Surrogate-model predictions

When Ir3Ge7(110)/Ti2C(110) is calculated with ML-estimated r²SCAN+rVV10, the work of separation is 4.61 J/m².
We ran ML-estimated r²SCAN+rVV10 on PtTe(0001)/Ba2ZnN2(001) (remark: this method failed a lab check: work of separation) and found that its work of separation is 0.97 J/m².
We ran ML-estimated r²SCAN+rVV10 on ScRh3(100)/Cu6Sn5(001) and found that its work of separation is 3.61 J/m².
When TiB(210)/NbRu(110) is calculated with ML-estimated r²SCAN+rVV10, the work of separation is 4.79 J/m².
When Fm-3m Co2MnGa(110) on P42/mnm MoO2(100) is calculated with ML-estimated r²SCAN+rVV10, the work of separation is 1.92 J/m².
When Mg3Sb2(0001)/InSe(0001) (P-6m2) is calculated with ML-estimated r²SCAN+rVV10, the work of separation is 0.32 J/m².
When Pm-3m TmTl(110) on Fm-3m PbTe(110) is calculated with ML-estimated r²SCAN+rVV10 (remark: this method failed a lab check: work of separation), the work of separation is 1.24 J/m².
When Pd(001) on TiAl-ended Ti3AlN(001) (antiperovskite structure) is calculated with ML-estimated r²SCAN+rVV10 (remark: this method has passed no lab check, and failed one on pairs that react), the work of separation is 4.58 J/m².
We ran ML-estimated r²SCAN+rVV10 on SnSe(010) (Cmcm)/ZnIn2Te4(100) and found that its work of separation is 0.26 J/m².
We ran ML-estimated r²SCAN+rVV10 on Ba3In2O6(001)/RbAu(110) and found that its work of separation is 0.47 J/m².
When Li(110)/Os(10-11) is calculated with ML-estimated r²SCAN+rVV10, the work of separation is 3.08 J/m².
When Pm-3m LaPd3(111) on Pm-3n Mo3Ge(111) is calculated with ML-estimated r²SCAN+rVV10, the work of separation is 2.93 J/m².
When Im-3m Cs(100) on P63/mmc Zr2N2S(0001) is calculated with ML-estimated r²SCAN+rVV10 (remark: this method failed a lab check: work of separation), the work of separation is 0.71 J/m².
When P63/mmc Hf(0001) on Cmcm TaB(001) is calculated with ML-estimated r²SCAN+rVV10, the work of separation is 4.88 J/m².
We ran ML-estimated r²SCAN+rVV10 on Pm-3m RuAl(110) on Fm-3m Mg2Si(110) (remark: this method failed a lab check: work of separation) and found that its work of separation is 2.68 J/m².
When P6/mmm LaGa2(0001) on Fd-3m Si(111) is calculated with ML-estimated r²SCAN+rVV10 (remark: this method failed a lab check: work of separation), the work of separation is 2.8 J/m².